Machine-learning estimates for known or invented materials:

amorphous Ge28Sb37In10Te25 by ML-r2SCAN+rVV10 (remark: a learned potential made the glass) → energy of formation from the elements 0.0 eV/atom
amorphous Lu39Zr37Hf24 oxide by ML-r2SCAN+rVV10 (remark: a learned potential made the glass) → energy of formation from the elements -3.7 eV/atom
amorphous La60Y40 oxynitride with 30% N by ML-r2SCAN+rVV10 (remark: a learned potential made the glass) → energy of formation from the elements -3.0 eV/atom
Si₀.₉₆Ge₀.₀₄O₂ glass by ML-r2SCAN+rVV10 (remark: a learned potential made the glass) → energy of formation from the elements -2.9 eV/atom
Ti₀.₅₂Si₀.₁₇Zr₀.₁₅Nb₀.₁₆O₂.₀₈ glass by ML-r2SCAN+rVV10 (remark: a learned potential made the glass) → energy of formation from the elements -3.2 eV/atom
amorphous Fe81W9Ta10 by ML-r2SCAN (remark: a learned potential made the glass) → energy of formation from the elements 0.2 eV/atom
amorphous lanthanum aluminum indium oxide (Al/(La+Al+In) = 0.29, In/(La+Al+In) = 0.11) by ML-r2SCAN+rVV10 (remark: a learned potential made the glass) → energy of formation from the elements -3.4 eV/atom
Ti₀.₆₇Ge₀.₂₂Ta₀.₁₁O₂.₀₆ glass by ML-r2SCAN+rVV10 (remark: a learned potential made the glass) → energy of formation from the elements -2.9 eV/atom
P₀.₀₄Te₀.₄₂Se₀.₀₂S₀.₅₂ glass by ML-r2SCAN+rVV10 (remark: a learned potential made the glass) → energy of formation from the elements 0.1 eV/atom
Ge₀.₄₉Te₀.₃₆Se₀.₁₅ glass by ML-r2SCAN+rVV10 (remark: a learned potential made the glass) → energy of formation from the elements 0.0 eV/atom
Ba₀.₄₂Ti₀.₃₆Ge₀.₁₃Ga₀.₀₉O₁.₅₄ glass by ML-r2SCAN+rVV10 (remark: a learned potential made the glass) → energy of formation from the elements -3.0 eV/atom
amorphous Hf50Ta28Al15Sc7 oxide by ML-r2SCAN+rVV10 (remark: a learned potential made the glass) → energy of formation from the elements -3.5 eV/atom
amorphous Si52B21Al20P7 oxide by ML-r2SCAN+rVV10 (remark: a learned potential made the glass) → energy of formation from the elements -2.9 eV/atom
Fe₀.₅₅B₀.₃₂N₀.₁₃ glass by ML-r2SCAN (remark: a learned potential made the glass) → energy of formation from the elements 0.0 eV/atom
amorphous Zr52Ni48 by ML-r2SCAN (remark: a learned potential made the glass) → energy of formation from the elements -0.3 eV/atom
Pd₀.₅W₀.₃₉Ir₀.₁₁ glass by ML-r2SCAN (remark: a learned potential made the glass) → energy of formation from the elements 0.2 eV/atom
silicon-carbon-nitrogen-hydrogen glass (23 at.% Si, 21 at.% C, 18 at.% N and 38 at.% H, density 2.368 g/cm³) by ML-r2SCAN+rVV10 (remark: a learned potential made the glass) → energy of formation from the elements -0.3 eV/atom
amorphous Hf54Si19Zr15La12 oxide by ML-r2SCAN+rVV10 (remark: a learned potential made the glass) → energy of formation from the elements -3.6 eV/atom
amorphous Fe76Ge24 oxide by ML-r2SCAN+rVV10 (remark: a learned potential made the glass) → energy of formation from the elements -2.0 eV/atom
silicon titanium boron oxynitride glass (Ti/(Si+Ti+B) = 0.16, B/(Si+Ti+B) = 0.08, N/(N+O) = 0.2) by ML-r2SCAN+rVV10 (remark: a learned potential made the glass) → energy of formation from the elements -2.5 eV/atom
Ge₀.₄₁Si₀.₂₄Se₀.₃₅ glass by ML-r2SCAN+rVV10 (remark: a learned potential made the glass) → energy of formation from the elements -0.1 eV/atom
amorphous Ge17Si14Te69 by ML-r2SCAN+rVV10 (remark: a learned potential made the glass) → energy of formation from the elements 0.0 eV/atom
Fe₀.₂₃Al₀.₁₁Si₀.₆₁P₀.₀₅ glass by ML-r2SCAN (remark: a learned potential made the glass) → energy of formation from the elements 0.0 eV/atom
As₀.₂₃Te₀.₄₅Se₀.₀₄S₀.₂₈ glass by ML-r2SCAN+rVV10 (remark: a learned potential made the glass) → energy of formation from the elements 0.1 eV/atom